# Output of a DFT surrogate for known or invented materials (not calculations)

With ML-r2SCAN with HSE06 band edges, we obtain for a Hf2Ga3 contact on CdZnTe2(001) (remark: this method failed a lab check) a Schottky barrier to the conduction band of 0.78 eV.